Estimates, from a fitted model

Columns: ML-estimated hardness [GPa]; ML-estimated thermal conductivity [W/m·K]
sodium aluminum gallium silicide NaAl0.94Ga0.06Si (P4/nmm, tetragonal): 2.37, 3.81
calcium lithium iron silicide Ca2LiFeSi2: 5.0, 2.74
platinum germanide Pt2Ge (I4/mcm, tetragonal): 4.36, 48.1
AsPt3: 2.98, 3.36
AsGdO2: 5.5, 5.6
ScTi2 intermetallic: 2.00, 15.2
Ca5Ce3 intermetallic: 0.60, 8.0
zinc rhodium phosphide ZnRhP (P-62m, hexagonal): 5.5, 10.3